# Predictions of a model fitted to DFT for possibly hypothetical materials

Calculations on Y<sub>15</sub>FeTe<sub>6</sub>Ir<sub>6</sub> (Imm2) with ML-r2SCAN yield an unscreened free-carrier plasma energy ħω_p of 1.6 eV.
Calculations on La7Co2 (Im-3m) with ML-r2SCAN yield an unscreened free-carrier plasma energy ħω_p of 2.6 eV.